Surrogate-model predictions

Q: What does ML-predicted r2SCAN+rVV10 give for P63/mcm Y5Ge3(10-10) on P4/mmm BaNb4O6(001)?
A: The work of separation is 2.21 J/m².

Task: estimate the ML-predicted r2SCAN+rVV10 result for uranium trioxide (100) [Pm-3m] on top of BST50(110) [I4mm] [perovskite (100)].
Answer: work of separation 1.16 J/m²

Q: What does ML-predicted r2SCAN+rVV10 give for Ta6S(001) [C2/c] on top of CaPtO3(110) [Cmcm] (remark: this method failed a lab check: work of separation)?
A: The work of separation is 5.78 J/m².

Task: estimate the ML-predicted r2SCAN+rVV10 result for AgYTe2(100) [P-42_1m] on top of lutetium nitride (100) [Fm-3m].
Answer: work of separation 0.42 J/m²

Q: What does ML-predicted r2SCAN+rVV10 give for magnesium germanium phosphide (001) [I-42d] on top of Ba2BiSbO6(11-20) [R-3]?
A: The work of separation is 1.12 J/m².

Task: estimate the ML-predicted r2SCAN+rVV10 result for chromium(110)/Sr-ended strontium zirconate (101) (orthorhombic perovskite type) (remark: this method failed a lab check: a work of adhesion's change between two substrates).
Answer: work of separation 1.56 J/m²

Task: estimate the ML-predicted r2SCAN+rVV10 result for F-43m AgI(110) on I-42d CuGaSe2(110).
Answer: work of separation 0.3 J/m²

Task: estimate the ML-predicted r2SCAN+rVV10 result for lanthanum(100) [Fm-3m] on top of Mg4Nb2O9(0001) [P-3c1] (remark: this method failed a lab check: work of separation).
Answer: work of separation 1.28 J/m²

Task: estimate the ML-predicted r2SCAN+rVV10 result for TaRu(111) [P4/mmm] on top of Nb3B2(111) [P4/mbm].
Answer: work of separation 4.76 J/m²

Q: What does ML-predicted r2SCAN+rVV10 give for TaNi2(001) [I4/mmm] on top of nickel(110) [Fm-3m]?
A: The work of separation is 4.29 J/m².

Q: What does ML-predicted r2SCAN+rVV10 give for Pm-3m TiRe(110) on P-3m1 ZrS2(0001) (remark: this method failed a lab check: work of separation)?
A: The work of separation is 2.45 J/m².

Q: What does ML-predicted r2SCAN+rVV10 give for titanium trialuminide (112) [I4/mmm] on top of strontium nitride iodide (10-14) [R-3m] (remark: this method failed a lab check: work of separation)?
A: The work of separation is 0.85 J/m².

Task: estimate the ML-predicted r2SCAN+rVV10 result for Fm-3m NiSi2(110) on Pm-3m MgAg(110).
Answer: work of separation 1.89 J/m²

Q: What does ML-predicted r2SCAN+rVV10 give for P63/mmc Ti3Al(10-10) on Pnma PbCl2(001) (remark: this method failed a lab check: work of separation)?
A: The work of separation is 1.76 J/m².

Task: estimate the ML-predicted r2SCAN+rVV10 result for dimolybdenum boride (001) [I4/mcm] on top of MgAs4(100) [P4_12_12] (remark: this method failed a lab check: work of separation).
Answer: work of separation 2.94 J/m²

Q: What does ML-predicted r2SCAN+rVV10 give for Hf3AlN(010) [Cmcm] on top of ScAuSn(110) [F-43m] (remark: this method failed a lab check: work of separation)?
A: The work of separation is 3.45 J/m².

Q: What does ML-predicted r2SCAN+rVV10 give for Ti6O(10-10) [P-31c] on top of BiGaO3(100) [Pcca] (remark: this method failed a lab check: work of separation)?
A: The work of separation is 4.42 J/m².

Task: estimate the ML-predicted r2SCAN+rVV10 result for P63/mmc Re(0001) on Pn-3m Ag2O(110) (remark: this method failed a lab check: work of separation).
Answer: work of separation 3.38 J/m²

Q: What does ML-predicted r2SCAN+rVV10 give for CuPd(110) on LiAlO2(100) (γ-LiAlO2 structure) (remark: this method failed a lab check: a work of adhesion's change between two substrates)?
A: The work of separation is 0.76 J/m².

Task: estimate the ML-predicted r2SCAN+rVV10 result for Fm-3m Co2MnSi(111) on R-3m CuInO2(01-12) (remark: this method failed a lab check: work of separation).
Answer: work of separation 2.2 J/m²

Task: estimate the ML-predicted r2SCAN+rVV10 result for arsenic(0001) [R-3m] on top of zinc sulfide (111)B [F-43m] (remark: this method failed a lab check: work of separation).
Answer: work of separation 0.48 J/m²

Q: What does ML-predicted r2SCAN+rVV10 give for lanthanum antimonide (100) [Fm-3m] on top of titanium aluminide (001) [P4/mmm]?
A: The work of separation is 2.32 J/m².

Q: What does ML-predicted r2SCAN+rVV10 give for P21/c ZnAs2(100) on Cmc21 Ca3Ti2O7(100)?
A: The work of separation is 0.69 J/m².

Task: estimate the ML-predicted r2SCAN+rVV10 result for iron(100) [Im-3m] on top of indium arsenide (110) [F-43m] (remark: this method failed a lab check: work of separation).
Answer: work of separation 2 J/m²

Task: estimate the ML-predicted r2SCAN+rVV10 result for molybdenum diphosphide (010) [Cmc2_1] on top of cesium dichloroiodide (10-11) [R-3m] (remark: this method failed a lab check: work of separation).
Answer: work of separation 0.8 J/m²

Q: What does ML-predicted r2SCAN+rVV10 give for NbRu(101) [P4/mmm] on top of KAs(001) [P2_12_12_1] (remark: this method failed a lab check: work of separation)?
A: The work of separation is 1.98 J/m².

Task: estimate the ML-predicted r2SCAN+rVV10 result for gold(100) [Fm-3m] on top of copper diselenide (101) [Pnnm].
Answer: work of separation 1.27 J/m²

Q: What does ML-predicted r2SCAN+rVV10 give for bismuth(0001)/indium oxide (0001) (corundum structure) (remark: this method failed a lab check: a work of adhesion's change between two substrates)?
A: The work of separation is 0.57 J/m².

Q: What does ML-predicted r2SCAN+rVV10 give for R-3m Sb(0001) on C2/m In2Ge2O7(010) (remark: this method failed a lab check: work of separation)?
A: The work of separation is 0.61 J/m².

Task: estimate the ML-predicted r2SCAN+rVV10 result for trimolybdenum silicide (100) [Pm-3n] on top of TmAu(110) [Pm-3m].
Answer: work of separation 3.05 J/m²

Q: What does ML-predicted r2SCAN+rVV10 give for molybdenum(100) [Im-3m] on top of NdPdBi(110) [F-43m] (remark: this method failed a lab check: work of separation)?
A: The work of separation is 2.85 J/m².

Task: estimate the ML-predicted r2SCAN+rVV10 result for Pd13Te3(111) [Fd-3m] on top of LuRh2(111) [Fd-3m].
Answer: work of separation 4.02 J/m²